RbRaRhF6 (rubidium radium rhodium fluoride) (No. 149) was studied in ML-r2SCAN+U, where its F_vib including zero-point energy at 200 K equals 20 meV per atom.
Cs2SiSb2 (No. 72) was studied in ML-r2SCAN+rVV10, where its F_vib including zero-point energy at 200 K equals -23 meV per atom.
CuMnFeBr6 (copper manganese iron bromide) (No. 102) was studied in ML-r2SCAN+U, where its F_vib including zero-point energy at 200 K equals -13 meV per atom.
Within ML-r²SCAN, Zr5Sb3P (No. 193) is found to have a F_vib including zero-point energy at 200 K of 6 meV per atom.